Sc₃In/InGaP₂(001) interface
functional: ML-r²SCAN
interface energy: -1.8 J/m²

ScNi₂Ga/GaN(0001̄) interface
functional: ML-r²SCAN
interface energy: 0.3 J/m²

Fe₂P/AlSb(110) interface
functional: ML-r²SCAN
interface energy: 1.9 J/m²

LaPt2 on ZnTe(110)
functional: ML-r²SCAN
interface energy: 0.0 J/m²